Machine-learning estimates, not calculations

[surrogate HSE06] HfZrO4 in Pc, Y occupying one Hf site and one Fe atom in an interstitial position side by side, an ordered alloy: binding energy associated with Y_Hf(-1) + Fe_i(+2) → Y_Hf–Fe_i(+1) = 0.51 eV
[surrogate HSE06] alpha-quartz SiO2 in P3221, first-neighbour pair formed by substitutional P on the O site and a single Te atom replacing O: complex binding energy for total charge -1 = 0.9 eV
[ML-predicted HSE06] α-Al2O3, substitutional K on the Al site and Mg on the Al sublattice on neighbouring sites: energy released by the reaction K_Al(-1) + Mg_Al(-1) → K_Al–Mg_Al(-2) = 0.03 eV
[ML-r2SCAN] 4H-SiC, F_Si with a neighbouring V_Si in the -1 charge state: energy barrier for diffusion (excluding formation) = 5.12 eV